Surrogate-model predictions

Ir2Si(010) [Pnma] deposited on MnGa(001) [P4/mmm]; estimated r2SCAN+rVV10; work of separation 4.4 J/m^2
ErNiSb(110) [F-43m] deposited on SnO2(110) [P4_2/mnm]; estimated r2SCAN+rVV10; work of separation 1.8 J/m^2